A fitted model's guesses for possibly hypothetical materials (not first-principles results):

Q: What does ML-r2SCAN+rVV10 give for triclinic NiCd$_2$HfLi$_2$S$_6$ in #2?
A: The hole mass is 1.4 m_e.

Q: What does ML-DFT-r2SCAN give for monoclinic ordered Cs$_{0.25}$Na$_{0.25}$Li$_{1.5}$Si$_2$O$_5$ in #12?
A: The hole mass is 12 m_e.

Q: What does ML-DFT-r2SCAN give for tetragonal Li$_2$NaAsS$_4$ in #121?
A: The hole mass is 1.6 m_e.

Task: estimate the ML-DFT-r2SCAN result for tetragonal MoSnPa$_2$SrO$_{10}$ in #88.
Answer: hole mass 5 m_e